* AgPO3 (R-3c), (10-11) surface: ML-r²SCAN surface energy 0.38 J m-2
* KAgSe₂ (Pmmm), (010) face: ML-r²SCAN+rVV10 surface energy 0.40 J m-2